Approximate values from a learned model for real and hypothetical materials (not calculations)

ML-HSE06 predicts that Cd₃O(OH)₄ [P-3m1] has an estimated E_gap of 2.57 eV.

ML-HSE06 gives Zn₂GeSiAs₄ [I-4] an estimated E_gap of 1.45 eV.

ML-HSE06 predicts that PaSbSe₄ [C2/m] has an estimated E_gap of 1.47 eV.

ML-HSE06 gives Pd₃SbAs [C2/m] an estimated E_gap of 0.00 eV.

ML-HSE06 gives MgTiW(PO₄)₃ [R3c] an estimated E_gap of 1.00 eV.

ML-HSE06 predicts that ScTi₃N₄ [C2/m] has an estimated E_gap of 0.00 eV.

ML-HSE06 gives Cu₂AlBTe₄ [I-4] an estimated E_gap of 1.88 eV.

an ML model of an optimally tuned hybrid with spin-orbit coupling predicts that AgZn₂GaSe₄ [I-42m] has an estimated E_gap of 2.15 eV.

ML-HSE06 gives Ca₉Mg₂ZnAg₁₅Pt₃ [Cm] an estimated E_gap of 0.00 eV.

ML-G0W0 with spin-orbit coupling predicts that MgIn₂SiP₄ [I-42m] has an estimated E_gap of 2.43 eV.

ML-HSE06 predicts that Mg₁₅Ge₁₆SiP₃₂ [P-4] has an estimated E_gap of 1.09 eV.

ML-HSE06 predicts that YAlSiO₅ [Pbca] has an estimated E_gap of 6.86 eV.

ML-HSE06 predicts that TiPd₂O₆ [Aea2] has an estimated E_gap of 1.64 eV.

ML-HSE06 gives VGe₂Se₆ [I-4m2] an estimated E_gap of 1.06 eV.

ML-HSE06 predicts that FeNiTeSe₄ [P-3m1] has an estimated E_gap of 0.00 eV.

ML-HSE06 predicts that Cr₂Pt₂BiSb [F-43m] has an estimated E_gap of 0.00 eV.